{"compound": "AlSb0.625As0.375/Hg0.375Zn0.625S0.5Te0.5 heterojunction, pseudomorphic on InAs(001)", "method": "ML-HSE06 + SOC", "remark": "this method failed a lab check", "conduction band offset (Hg0.375Zn0.625S0.5Te0.5 relative to AlAs0.375Sb0.625) [eV]": -0.78}
{"compound": "amorphous bismuth oxide", "method": "ML-DFT (r2SCAN)", "remark": "a learned potential made the glass", "static dielectric constant ε0": 25.4}
{"compound": "amorphous silicon tantalum zirconium oxide (Ta/(Si+Ta+Zr) = 0.34, Zr/(Si+Ta+Zr) = 0.28)", "method": "ML-r2SCAN+rVV10", "remark": "a learned potential made the glass", "mass density [g/cm3]": 4.98}
{"compound": "CoCu5GePd2Pt8", "space_group": "Imm2, #44", "method": "ML-DFT (r2SCAN)", "bulk resistivity at room temperature [micro-ohm cm]": 12.7}
{"compound": "Sc5In", "space_group": "Cm, #8", "method": "ML-DFT (r2SCAN)", "predicted energy gap [eV]": 0.00}
{"compound": "YInF4", "space_group": "C2/c, #15", "system": "v(F) center", "method": "ML-DD-RSH-CAM", "remark": "further charges may be stable", "donor level (0/+) above Ev [eV]": 2.93}
{"compound": "amorphous Te-Se-Sb (33 at.% Se and 31 at.% Sb, balance Te)", "method": "ML-r2SCAN with HSE06's shift", "remark": "a learned potential made the glass; this method failed a lab check", "predicted Eg (Tauc) [eV]": 0.82}
{"compound": "BaNi4As3", "space_group": "P4/mmm", "method": "ML-DFT (r2SCAN)", "bare plasma frequency ωpl [eV]": 4.26}
{"compound": "Pnma CaMnO3 (010) on R-3m Pt3Te4 (0001)", "method": "ML-r2SCAN+rVV10", "remark": "this method failed a lab check", "interfacial work of separation [J/m2]": 0.72}
{"compound": "ZrSi4Zn2Ga", "space_group": "P4/mmm, #123", "method": "ML-DFT (r2SCAN)", "bare plasma frequency ωpl [eV]": 5.13}
{"compound": "Tl3AsSe3", "space_group": "R3m", "method": "ML-DFT (r2SCAN)", "high-frequency dielectric constant ε∞ (r2SCAN)": 10.6}
{"compound": "P42/nmc HfO2(001) on Pbca HfO2(001)", "method": "ML-r2SCAN+rVV10 with HSE06 band edges", "valence band offset (film relative to the substrate) [eV]": -0.11}